All results below come from a machine-learned surrogate that estimates what the named method would give; none is a calculation or measurement. Some random noise has been added.

System: Pt(111)/MgO(110) (rock salt structure) with 5.7 B atoms per square nanometre between film and substrate (remark: this method failed a lab check: a work of adhesion's change between two substrates); functional: ML-predicted r²SCAN+rVV10; work of separation (relaxed, with the impurity staying on whichever surface gives the lower energy): about 3.30 J/m^2.
Our ML-predicted HSE06 estimate of the binding energy (positive if they attract) (between neutral defects) for the (Pd_Be–As_Be) defect complex in wurtzite BeO is about 3.8 eV.
In this work, the pairing energy for neutral pair from neutral constituents (positive means attraction) for a Zr_B-P_N pair in h-BN at the ML-predicted HSE06 level is about 1.6 eV.
Property: pair binding strength (energy by which the neutral pair lies below its separate neutral constituents); system: the nearest-neighbour pair of the Mo monovacancy and a single Zn atom replacing Mo in 1L-MoS2; ML-predicted HSE06 value: 0.27 eV.
[ML-predicted HSE06] The binding energy (positive if they attract) (between neutral defects) for a vacancy of O next to Li on Zr's site in monoclinic ZrO2 (P21/c) is 7.27 eV.
ML-predicted r²SCAN puts the energy of segregation (dopant at the optimal interface site minus dopant in the semiconductor) for Sb on a host lattice site at the buried interface of Pd2Si (Fe2P type)-covered SiGe(110) (remark: an idealized interface) at about -1.4 eV.
Checked the ML-predicted HSE06 binding energy (positive if they attract) (between neutral defects) for a defect pair of a substitutional La atom and H in an interstitial position in Ge and got 1.6 eV.
